Machine-learning estimates, not calculations

estimated r2SCAN+rVV10 predicts that a rock-salt PaN(111)/β′-TaRu(101) junction has an interfacial work of separation of 4.12 J m-2. estimated r2SCAN+rVV10 gives I4/mcm Ni2B(101) on P4/mbm Hf3Si2(111) an interfacial work of separation of 4.39 J m-2. estimated r2SCAN+rVV10 predicts that a CrB-type NiB(110)/cubic AlAs(100) junction (remark: this method failed a lab check: work of separation) has an interfacial work of separation of 2.23 J m-2. estimated r2SCAN+rVV10 predicts that a hexagonal LiPd(10-11)/hexagonal Mo2GaC(10-12) junction has an interfacial work of separation of 2.54 J m-2.